Estimates for ideal, clean interfaces

film of cubic HfW2(100) on hexagonal Dy(10-10) | estimated r2SCAN+rVV10 | work of separation 3.79 J/m²